Machine-learning estimates for materials that may not exist (not first-principles results).

According to ML-r²SCAN, Y3In2FeO9 (space group P4/nmm) has an average linear thermal expansion coefficient at 300 K of 8.6 ×10⁻⁶ K⁻¹.

According to ML-r2SCAN+rVV10 with HSE06 band edges, Pbcn BiVO4(010) on Fm-3m AgCl(110) has a band offset VBM(film) − VBM(substrate) of -1.58 eV.

According to ML-r²SCAN, monoclinic ordered Sr$_4$BeGe$_{0.5}$Si$_{2.5}$B$_2$O$_{14}$ (space group P2, #3) has a hole effective mass m$_h$* of 13.7 m0.

According to ML-HSE, orthorhombic FePO$_4$ (space group Pnma, #62) has a high-frequency dielectric constant ε$_∞$ of 3.52.

At the ML-r²SCAN level, tetragonal Cu$_2$Ba$_2$SeSH$_2$ (space group P4mm, #99) shows a G-modulus of 27.4 GPa.

According to ML-r²SCAN, orthorhombic Zn$_2$Ba$_2$Te$_3$O$_8$F$_4$ (space group Pnma, #62) has a conduction-band effective mass of 2.76 m0.

According to ML-r²SCAN, F in Mo at 550 K has a grain-boundary segregation free energy ΔG$_{seg}$ of -2.70 eV.

According to ML-r2SCAN+rVV10, orthorhombic ZnHg$_2$Tl$_2$S$_4$ (space group Pbcn, #60) has a hole effective mass m$_h$* of 0.88 m0.

According to ML-r²SCAN, a neutral zinc vacancy defect in rhombohedral ZnCO$_3$ (space group R3c, #161) (Zn-rich limit) has a ΔE$_f$ of 6.41 eV.

According to ML-r2SCAN+rVV10, amorphous Al69La23Nb8 oxide (remark: a learned potential made the glass) has a formation energy relative to the pure elements of -3.35 eV/atom.

At the ML-r2SCAN with HSE06 band edges level, an iron substitutional on sodium in monoclinic PrNaO$_2$ (space group P2$_1$/c, #14) (remark: further charges may be stable; 4f levels left out) shows an ε(0/-) − E$_v$ of 4.35 eV.

According to ML-r²SCAN, monoclinic GaCuAg$_2$F$_6$ (space group P2$_1$/c, #14) has an ω$_p$ of 0.86 eV.